crystal & space group & theory & remark & result \\
\hline
antifluorite-structured lithium oxide (111)–platinum (001) interface & - & ML-r2SCAN+rVV10 with HSE06 band edges & - & Schottky barrier to the conduction band 4.66 eV \\
amorphous Al$_{0.37}$Zr$_{0.37}$P$_{0.15}$La$_{0.11}$O$_{1.65}$N$_{0.12}$ & - & ML-r²SCAN & a learned potential made the glass & static dielectric constant ε$_{0}$ 14.7 \\
tetragonal La$_{8}$InGaS$_{4}$ & I$\bar{4}$, no. 82 & ML-r²SCAN & - & electrical resistivity at 300 K 157 μΩ·cm \\
triclinic Lu$_{7}$GaTa$_{8}$O$_{32}$ & P$\bar{1}$, no. 2 & ML-r2SCAN+rVV10 & - & G 81 GPa \\